Machine-learning estimates for known or invented materials (not simulated directly).

Compound & Space group & Case & Method & Defect formation energy E$_{form}$ of a closely spaced antisite pair [eV] \\
\hline
S$_{4}$ScSiTl & P2$_{1}$, monoclinic & paired Sc-on-Si and Si-on-Sc antisites, charge: 0 & ML-r²SCAN & 2.26 \\
Cd2ZrO4 & P-1 & Cd and Zr on each other's sites, charge: 0 & ML-r²SCAN & 0.95 \\